Surrogate-model predictions

compound & space group & system & functional & result \\
\hline
cubic diamond (carbon) & - & Al(C)-Ga(C) pair & ML-predicted DFT-HSE06 & binding energy (positive if they attract) (Al_C(0) + Ga_C(0) → Al_C–Ga_C(0)) 2.89 eV \\
gallium mononitride & - & C(Ga)-Feᵢ pair & ML-DFT-HSE06 & binding energy (positive if they attract) (C_Ga(+1) + Fe_i(0) + e⁻ → C_Ga–Fe_i(0)) 1.57 eV \\
4H-SiC & P63mc & Ge on Si's site next to interstitial Li & ML-predicted DFT-HSE06 & binding energy (positive if they attract) (between neutral defects) 0.12 eV \\
ordered Hf₀.₅Zr₀.₅O₂ & Pc & La(Zr)-Zn(Hf) pair, ordered alloy & ML-estimated DFT-HSE06 & binding energy (positive if they attract) (La_Zr(0) + Zn_Hf(0) → La_Zr–Zn_Hf(0)) 1.23 eV \\
gallium monoarsenide & - & Te(As)-Clᵢ pair & ML-estimated DFT-HSE06 & binding energy (positive if they attract) (Fermi level at mid-gap) 0.42 eV \\
alpha-aluminium oxide & - & Fe(Al)-Si(Al) pair & surrogate DFT-HSE06 & binding energy (positive if they attract) (Fe_Al(+2) + Si_Al(+1) → Fe_Al–Si_Al(+3)) -0.83 eV \\
elemental silicon & - & Mnᵢ-Siᵢ pair & ML-estimated DFT-HSE06 & binding energy (positive if they attract) (Mn_i(0) + Si_i(-1) → Mn_i–Si_i(-1)) 2.33 eV \\
monoclinic hafnium dioxide & P2₁/c & Ti(Hf)-Hᵢ pair & ML-estimated DFT-HSE06 & binding energy (positive if they attract) (between neutral defects) 2.28 eV \\